# Values estimated by a neural network for real and hypothetical materials

Calculations on rhombohedral ZrCaS2 (R-3m, No. 166) with ML-DFT (r2SCAN) yield an ε_2^inter(0.75 eV) of 14.2. Calculations on tetragonal Ir2Pd4Ge (P4/mmm, No. 123) with ML-DFT (r2SCAN) yield an ε_2^inter(0.75 eV) of 74. With ML-DFT (r2SCAN), we obtain for orthorhombic Ba2Ga4ZnSn3 (Fmm2, No. 42) an ε_2^inter(0.75 eV) of 36.4. With ML-DFT (r2SCAN), we obtain for Y2Rh2Al3 (C2/m) an ε_2^inter(0.75 eV) of 45.7. Calculations on La4In (I4/mmm) with ML-DFT (r2SCAN) yield an ε_2^inter(0.75 eV) of 53. With ML-DFT (r2SCAN), we obtain for orthorhombic Ag3Si (Pmm2, No. 25) an ε_2^inter(0.75 eV) of 41.8. With ML-DFT (r2SCAN), we obtain for trigonal CaHfZrNi6Sn4 (P3m1, No. 156) an ε_2^inter(0.75 eV) of 24.2. With ML-DFT (r2SCAN), we obtain for PtTi4 (I4/m) an ε_2^inter(0.75 eV) of 61. Calculations on rhombohedral Zn3Co5SiAg2Ir (R3m, No. 160) with ML-DFT (r2SCAN) yield an ε_2^inter(0.75 eV) of 43.2. Calculations on tetragonal P5Nb4Zr (P4/mmm, No. 123) with ML-DFT (r2SCAN) yield an ε_2^inter(0.75 eV) of 46.8. With ML-DFT (r2SCAN), we obtain for hexagonal Hf4Sc4FePd3 (P6/mmm, No. 191) an ε_2^inter(0.75 eV) of 46.5. Calculations on orthorhombic Au3As (Pmm2, No. 25) with ML-r2SCAN+rVV10 yield an ε_2^inter(0.75 eV) of 48.2. With ML-DFT (r2SCAN), we obtain for orthorhombic MnV9MoPd3Pt12 (Pmmm, No. 47) an ε_2^inter(0.75 eV) of 56. With ML-DFT (r2SCAN), we obtain for Y2Rh2O7 (Fd-3m) an ε_2^inter(0.75 eV) of 6.4. With ML-DFT (r2SCAN), we obtain for monoclinic La6SbAs3P6 (C2/m, No. 12) an ε_2^inter(0.75 eV) of 8.8. With ML-DFT (r2SCAN), we obtain for rhombohedral SrPd5In (R-3, No. 148) an ε_2^inter(0.75 eV) of 47.0. With ML-DFT (r2SCAN), we obtain for orthorhombic K3Ti8Nb31N34 (Cmmm, No. 65) an ε_2^inter(0.75 eV) of 41.7. Calculations on NbAlRh6 (P4/mmm) with ML-DFT (r2SCAN) yield an ε_2^inter(0.75 eV) of 50.0. Calculations on tetragonal Y2Cu3GaAl4 (P-4m2, No. 115) with ML-DFT (r2SCAN) yield an ε_2^inter(0.75 eV) of 34.7. Calculations on Fe6CuNi5Pd7 (P-3m1) with ML-DFT (r2SCAN) yield an ε_2^inter(0.75 eV) of 30.9. Calculations on hexagonal Ca3IrAl3Ge2 (P-62m, No. 189) with ML-DFT (r2SCAN) yield an ε_2^inter(0.75 eV) of 11.8. With ML-DFT (r2SCAN), we obtain for monoclinic CuIr2PtGa (P21/m, No. 11) an ε_2^inter(0.75 eV) of 65. With ML-DFT (r2SCAN), we obtain for orthorhombic Sr2Pd5Au (Pbam, No. 55) an ε_2^inter(0.75 eV) of 9.9. Calculations on cubic Pr3AlC (Pm-3m, No. 221) with ML-r2SCAN+rVV10 yield an ε_2^inter(0.75 eV) of 26.2. With ML-r2SCAN+rVV10, we obtain for tetragonal Sr2Pd3Sb4 (I4/mmm, No. 139) an ε_2^inter(0.75 eV) of 43.5. Calculations on tetragonal Mg3ZrAu4 (P4/mmm, No. 123) with ML-DFT (r2SCAN) yield an ε_2^inter(0.75 eV) of 55. With ML-r2SCAN+rVV10, we obtain for monoclinic HfNbS3 (C2/m, No. 12) an ε_2^inter(0.75 eV) of 9.7. With ML-DFT (r2SCAN), we obtain for La3U3Zn4Cu4O10 (R3m) an ε_2^inter(0.75 eV) of 10.3. With ML-DFT (r2SCAN), we obtain for Ca2CuAs2 (C2/m) an ε_2^inter(0.75 eV) of 0.95. Calculations on orthorhombic ordered CuIn0.5Ga0.5 (Pmm2, No. 25) with ML-DFT (r2SCAN) yield an ε_2^inter(0.75 eV) of 53. Calculations on tetragonal Hf5Al (I4/mcm, No. 140) with ML-DFT (r2SCAN) yield an ε_2^inter(0.75 eV) of 59. Calculations on Sc3Al3C (Fd-3m) with ML-DFT (r2SCAN) yield an ε_2^inter(0.75 eV) of 40.0.